Estimates from a network trained on simulations (not simulated directly):

ML-r2SCAN and r2SCAN+rVV10 run on Sr₅Te₄S in I4/mmm finished: high-frequency dielectric constant ε_∞ = 5.16
ML-r²SCAN run on FrSnSb in P6₃mc finished: clamped-ion permittivity ε_∞ computed with the r2SCAN functional = 11.1
ML-r²SCAN run on Ca₂Si in Pnma finished: high-frequency dielectric constant ε_∞ = 12.9
ML-r²SCAN run on HfTiSn₂O₈ in P2/c finished: high-frequency dielectric constant ε_∞ = 4.73
ML-HSE run on Tl2S3 in I41/acd finished: high-frequency dielectric constant ε_∞ = 7.77
ML-r²SCAN run on Rb₂MgBr₄ in Pnma finished: clamped-ion permittivity ε_∞ computed with the r2SCAN functional = 2.55
ML-HSE run on AgAlS₂ in I4̄2d finished: high-frequency dielectric constant ε_∞ = 5.05
ML-r²SCAN run on CaLaFeTiO₆ in P2₁ finished: clamped-ion permittivity ε_∞ computed with the r2SCAN functional = 5.75
ML-r2SCAN+U and HSE06 run on GaPdRhF₈ in Pa3̄ finished: high-frequency dielectric constant ε_∞ = 2.87
ML-r²SCAN run on Ca₄As₂S in I4̄2d finished: clamped-ion permittivity ε_∞ computed with the r2SCAN functional = 7.23
ML-HSE run on Y₂HfO₅ in P3 finished: high-frequency dielectric constant ε_∞ = 3.77
ML-HSE run on LiMnIrH₆ in F4̄3m finished: high-frequency dielectric constant ε_∞ = 4.71
ML-r²SCAN run on CdFe2Te4 in Pn-3 finished: clamped-ion permittivity ε_∞ computed with the r2SCAN functional = 13.8
ML-r²SCAN run on K2GaB5O10·4H2O in C2221 finished: clamped-ion permittivity ε_∞ computed with the r2SCAN functional = 2.27
ML-HSE run on Mg(HSO₄)₂ in P2₁/c finished: high-frequency dielectric constant ε_∞ = 2.23
ML-r2SCAN and r2SCAN+rVV10 run on Ba₂OBr₂ in Ibam finished: high-frequency dielectric constant ε_∞ = 3.31